Properties predicted by machine learning for possibly hypothetical materials:

We ran ML-r2SCAN on monoclinic C4 Hf5 Ti1 [C2/m, No. 12] and found that its intrinsic resistivity at 300 K is 65 μΩ·cm.
When melt-quenched amorphous Sb4SeS5 is calculated with ML-r²SCAN+D3 (remark: a learned potential made the glass), the form. energy is -0.20 eV atom⁻¹.
We ran ML-r²SCAN+rVV10 on a neutral Li vacancy in Fr2Na2Li2AcBi3 [C2] (Li-rich) and found that its energy of formation is 1.38 eV.
We ran ML-r²SCAN+rVV10 on the (001) surface of orthorhombic Al2 Ge1 Zn1 [Pnma, No. 62] and found that its work function is 4.36 eV.
When the (010) surface of orthorhombic O6 Ru1 Y2 [P212121, No. 19] (from the bulk band edges) is calculated with ML-HSE06, the ionisation energy is 6.62 eV.
We ran ML-r2SCAN on amorphous iridium-hafnium (83 at.% Ir and 17 at.% Hf) (remark: a learned potential made the glass) and found that its energy of formation from the elements is -0.30 eV atom⁻¹.
When Be in Rh at 500 K is calculated with ML-r2SCAN, the intergranular segregation free energy is -0.60 eV.
We ran ML-DD-RSH-CAM on H vacancy in CsBH4 [P42/nmc] (remark: further charges may be stable) and found that its (0/+) donor level above the valence band is 5.02 eV.
When amorphous Si53Y19La16Zr12 oxide is calculated with ML-r²SCAN+rVV10 (remark: a learned potential made the glass), the mass density is 4.05 g/cm^3.
We ran ML-r²SCAN+U on rhombohedral Mo1 Ni3 O6 [R-3, No. 148] (evaluated at temperature T = 300 K) and found that its lattice contribution to thermal conductivity in the isotopically pure limit is 4.0 W/(m K).
When triclinic S1 Sn1 Te1 [P-1, No. 2] (evaluated at temperature T = 300 K) is calculated with ML-r²SCAN+rVV10, the lattice contribution to thermal conductivity in the isotopically pure limit is 1.41 W/(m K).
When olivine-type BeAl2O4 (101)/hexagonal SrCuAs (0001) is calculated with ML-r²SCAN+rVV10 with HSE06 band edges, the valence band discontinuity ΔEv (positive if higher in the film) is -5.60 eV.
We ran ML-PBEsol on monoclinic C3 Ta1 W1 Zr1 [C2/m, No. 12] and found that its bulk modulus B is 315 GPa.
We ran ML-r2SCAN on triclinic C1 O1 Zn4 [P1, No. 1] and found that its predicted band-gap energy is 0.00 eV.
When triclinic Ca1 O6 Si2 Sr1 [P-1, No. 2] is calculated with ML-HSE06, the ε∞ is 2.69.
We ran ML-r²SCAN+rVV10 with HSE06 band edges on trigonal Se (10-10)/rhombohedral LiCoO2 (0001) and found that its valence band discontinuity ΔEv (positive if higher in the film) is 0.50 eV.
We ran ML-r2SCAN on tetragonal Be36 C28 Ca2 Ta9 [P4/mmm, No. 123] and found that its formation energy is -0.33 eV atom⁻¹.
When monoclinic Ga17 N3 O21 [Cm, No. 8] is calculated with ML-HSE06, the predicted band-gap energy is 3.33 eV.
We ran ML-r²SCAN+rVV10 with HSE06 band edges on the F_Te defect in monoclinic Cd1 Mg1 Te2 [Cm, No. 8] (at the defect's most favorable μ limit) (remark: further charges may be stable) and found that its ΔHf (EF = E_VBM + Eg/2) is 1.70 eV.
We ran ML-HSE06 + spin-orbit coupling on the Ga0.75In0.25As/AlSb0.3125As0.6875 heterojunction (substrate: GaSb(001)) (remark: this method failed a lab check) and found that its conduction band discontinuity ΔEc (positive if higher in the second layer) is 0.83 eV.
We ran ML-r²SCAN+U and HSE06 on tetragonal Cs1 Cu3 O4 [P4/mmm, No. 123] and found that its ε∞ is 4.18.
We ran an ML model of a dielectric-dependent hybrid + spin-orbit coupling on the β-In0.5Al1.5O3/β-Al0.75In0.5Ga0.75O3 heterojunction (substrate: β-Al1.5In0.5O3(001)) (remark: this method failed a lab check) and found that its valence band discontinuity ΔEv (positive if higher in the first layer) is -0.39 eV.
We ran ML-HSE06 on amorphous Si64Ta22La14 oxynitride with 19% N (remark: a learned potential made the glass) and found that its predicted band gap Eg including band-tail states is 4.01 eV.
When K(110) on NbSi2(0001) (C40 structure) is calculated with ML-r²SCAN+rVV10 (remark: this method failed a lab check), the W_sep is 0.88 J m⁻².
When orthorhombic Ca2 N2 Sr1 [Pbcn, No. 60] is calculated with ML-r²SCAN+U+rVV10, the predicted band-gap energy is 1.75 eV.
We ran ML-r²SCAN+rVV10 on monolayer GaTe on CoSi2(111) and found that its unrelaxed work of adhesion is 0.33 J m⁻².
When GaAg5 [Cmce] is calculated with ML-r2SCAN, the predicted band-gap energy is 0.00 eV.
We ran an ML model of the study of adsorption in HSE06 (starting from r²SCAN+rVV10's structures) on the (10-10) surface of hexagonal Ag1 Au1 Ni2 O4 [P-6m2, No. 187] and found that its ΔE_ads(CO) at the HSE06 level is -0.70 eV.
When the Mg0.0625Cd0.9375Se/Hg0.5Zn0.5Se0.3125Te0.6875 heterojunction (substrate: GaSb(001)) is calculated with ML-HSE06 + spin-orbit coupling (remark: this method failed a lab check), the valence band discontinuity ΔEv (positive if higher in the first layer) is -0.88 eV.
When a largely disordered Mg3Ba/a-Al2O3 gate stack is calculated with ML-r2SCAN (remark: a learned potential made the glass; this method failed a lab check), the effective work function is 3.15 eV.
We ran ML-r2SCAN on NaLaTa2O7 [Cmc21] and found that its average electron effective mass is 0.81 m₀.
We ran ML-r²SCAN+rVV10 on the (0001) surface of trigonal Mg1 S3 Sn2 [P-3m1, No. 164] and found that its γ_surf is 0.29 J m⁻².